Estimates, from a fitted model

# ML-estimated enthalpy of formation [eV/atom]; ML-estimated melting point [kelvin]; ML-estimated compression modulus [GPa]; ML-estimated highest phonon frequency [cm⁻¹]; ML-estimated total thermal conductivity [W/(m K)]
LaEr3 | -0.06, 1500, 40.3, 129, 8.9
Ge₂TiAl | -0.44, 1400, 110, 364, 28.5
Ag₄Co | 0.17, 1000, 108, 202, 54
TbSe₃ | -1.33, 1400, 51, 237, 10.1
Co₂Gd₂O₇ | -2.41, 1700, 165, 667, 4.75
Pt₅Al (F4̄3m, No. 216) | -0.44, 1700, 262, 273, 24.0
Ga₆Ca₄SO₁₆ (Pcc2, No. 27) | -2.58, 1700, 84, 988, 2.39
ZnVH₃O₅ | -1.65, 750, 48.3, 2606, 1.84